Properties predicted by machine learning for real and hypothetical materials (not first-principles results):

[ML-r²SCAN] ordered Ca6Al1.5Ga0.5Sb (P-1, #2): stiffness matrix element C44 = 22.4 GPa
[ML-r²SCAN] ordered Mg0.2Cd0.8Te (Pba2, #32): stiffness matrix element C44 = 10.5 GPa
[ML-r²SCAN] YHf4Ru5 (P4/mmm): stiffness matrix element C44 = 73.0 GPa
[ML-r2SCAN+U] BiNiO4 (P2/c, #13): stiffness matrix element C44 = 64.4 GPa
[ML-r²SCAN] TaNbRhPt (Pmmm): stiffness matrix element C44 = 150.3 GPa
[ML-r2SCAN+rVV10] SiAgTe8IrPt (I4mm, #107): stiffness matrix element C44 = 25.5 GPa
[ML-r²SCAN] Ni2CaGe (P63/mmc, #194): stiffness matrix element C44 = 20.5 GPa
[ML-r²SCAN] Bi6Ba (P63/mmc, #194): stiffness matrix element C44 = 9.7 GPa